Estimates, from a fitted model

Columns: ML-estimated elastic constant C11 [GPa]; ML-estimated formation enthalpy [eV/atom]; ML-estimated volume per atom [Å³]; ML-estimated bulk modulus [GPa]; ML-estimated shear modulus [gigapascals]
BiP is 107 -0.02 25.9 43.8 22.7
CsAlCr₂O₈ is 86 -2.2 16.54 30.3 20.5
K₂RbNi₃Cl₉ is 37.3 -1.5 24.3 21.6 10.0
Cu₂.₉₄₉₂In₀.₉₀₈₈Cd₀.₀₀₄₃Zn₀.₁₃₇₇ is 149 -0.06 13.89 116 40.6
Fm-3m Pt54B23Al23 is 296 -0.61 12.83 221 66
Pm-3m AlAu is 158 -0.40 16.67 123 39.1
Yb₂Ir is 115 -0.60 24.2 72 24.2
LaCu₁₂ is 166 -0.07 13.51 119 44.5
BaCa₃Sb₂Cu₆F₃₀ is 76 -2.7 13.48 42.6 22.9
YbAl is 89 -0.41 24.2 52 32.5
ZnNi3 is 210 -0.17 11.46 162 67
Si₅Se₇ is 27.6 -0.47 26.2 19.0 11.1
SiSe₀.₈O₁.₂ is 47.5 -2.0 20.3 22.1 17.2
ScAl2P3O12 is 169 -3.1 12.36 84 57
BIn₂As₃ is 118 -0.09 22.4 80 37.8
Rb2AgBiCl6 is 43.1 -1.5 30.5 26.8 8.8
Hg3As2 is 66 0.06 25.1 42.9 14.5
YTeF is 109 -2.9 23.8 52 28.4
GaAl₀.₁₅Co₁.₇₃Sn (Fm3̄m, no. 225) is 222 -0.22 14.44 144 65
Ca6P3BrF2 is 98 -2.2 22.9 46.9 31.7
MgAs is 95 -0.59 21.7 54 31.1
Y₂Al₄CoGe₂ is 165 -0.71 18.43 92 48.8
cesium zinc trifluoride is 81 -2.9 17.15 43.3 23.0
RbCuF3 is 72 -2.4 14.40 48.5 26.7